A fitted model's guesses for known or invented materials:

| formula | functional | remark | φ_Bn [eV] |
|---|---|---|---|
| monolayer antimonene supported on CoSi2 (111) | ML-r2SCAN+rVV10 with HSE06 band edges | this method failed a lab check | 1.02 |